These calculated values have been blurred a little, so none is exact

[approximate HSE06 hybrid DFT] monoclinic HfO2 (P21/c), calcium–fluorine complex (Ca_{Hf}–F_{O}) (remark: the host may rearrange around Ca_Hf–F_O(+1); the host may rearrange around Ca_Hf(0)): binding energy (positive if they attract) (Ca_Hf(0) + F_O(+1) → Ca_Hf–F_O(+1)) = 0.74 eV
[approximate HSE06 hybrid DFT] 4H-CSi, beryllium–titanium complex (Be_{Si}–Ti_{Si}): binding energy (positive if they attract) (between neutral defects) = 0.38 eV